Ti5Sc3 (P63/mcm), (10-10) surface / ML-r²SCAN+rVV10 / work function Φ: 3.53 eV
Fe1 K4 Te3 (Cmc21) / ML-r2SCAN / hole effective mass: 15.5 m₀
amorphous 65SiO2·23GeO2·12TiO2 / ML-r²SCAN+rVV10 (remark: a learned potential made the glass) / Young's modulus: 58 GPa
Al8 Gd1 Mn4 (I4/mmm), (001)-oriented surface / ML-r2SCAN / surface energy per unit area: 1.70 J/m2
Rb6Ta3NbO13 (P212121), neutral O vacancy, O-rich / ML-r2SCAN / formation energy E_f: 5.54 eV
GaAlSeS (R3m) / ML-HSE06 / optical dielectric constant: 5.88
HfGe2 on top of 3C-SiC(110) / ML-r2SCAN / interface energy per unit area: 1.99 J/m2
Au(110)/1L PtS2 contact / ML-r²SCAN+rVV10 / ideal work of separation (unrelaxed): 0.92 J/m2
Ge1 Hg1 Ti6 (Pm-3) / ML-r2SCAN / plasma frequency: 2.33 eV
Al2O3 covered by crystalline ScVN2, interfacial oxygen 4.5 nm⁻² / ML-r2SCAN (remark: a learned potential made the glass; this method failed a lab check) / effective work function: 5.17 eV
Ba3 O6 Pu1 (P21/c) / ML-HSE06 / optical dielectric constant: 3.89
TaGe2 on α-Ga2O3(0001) / ML-r2SCAN / interface energy per unit area: 1.03 J/m2
Ge1 Se4 Ti1 (Cmc21) / ML-HSE06 with spin-orbit coupling where it matters, averaged at 300 K / average hole effective mass (HSE06): 0.55 m₀
Al3 Ga4 W2 (P-1) / ML-r2SCAN / plasma frequency: 3.27 eV
bcc titanium, dilute Bi dopant / ML-r2SCAN / solution enthalpy referenced to the pure solute element: -0.63 eV
Bi2GeO2S3 (Pnma) / ML-r2SCAN / B0: 45.2 GPa